## KNaS2 in Cmcm
ML-HSE results
estimated E_gap: 2.35 eV

## LaScO3/Ba0.5Ca0.5Zr0.25Hf0.75O3 on LaAl0.75Ga0.25O3(001)
an ML model of a dielectric-dependent hybrid + spin-orbit coupling results
remark: this method failed a lab check
hole barrier from the first layer into the second layer: 0.55 eV